According to ML-r²SCAN, GaCoPdZn (F-43m) has a largest spin moment within a sphere of 1.49 μB. According to ML-r²SCAN, orthorhombic F₄NPo₃ (Cmmm, no. 65) has a density of 7.77 g/cm³. According to ML-r²SCAN, ScAgSeS (P21) (at 300 K) has a lattice thermal conductivity in 100 nm grains of 0.86 W/(m K). At the ML-r²SCAN level, tetragonal LaMg₂Pt₄ (I4/mmm, no. 139) shows a highest plasma frequency of 4.72 eV. At the ML-r²SCAN level, ZnGa3Al4 (Imm2) shows an interband ε2 (5 eV) of 1.46. According to ML-r²SCAN, hexagonal La₂PtAl₃ (P6₃/mmc, no. 194) has a highest plasma frequency of 3.88 eV. At the ML-r²SCAN+rVV10 with HSE06 band edges level, monoclinic InGa₃N₄(010) [wurtzite (11-20)]/tetragonal CuAlS₂(110) shows a conduction offset (film less substrate) of -1.43 eV. At the ML-r²SCAN level, rhombohedral CsRbAg (R3m, no. 160) shows a universal anisotropy index of 1.28. According to ML-r²SCAN+U and HSE06, monoclinic BiCdO(PO₄) (P2₁/c, no. 14) has an electronic polarisability of 12.2 Å³ per formula unit. At the ML-r²SCAN level, orthorhombic Cd₂(SO₃)F₂ (Pnma, no. 62) (temp. 300 K) shows a lattice thermal conductivity (c) of 1.26 W/(m K). According to ML-r²SCAN+U shifted to the HSE06 gap, monoclinic NiGaRhO₄ (C2/m, no. 12) has an onset of direct absorption at 1 per μm of 3.20 eV. At the ML-r²SCAN level, triclinic NiGe₃P₂ (P1, no. 1) shows an elastic constant (C33) of 204 GPa.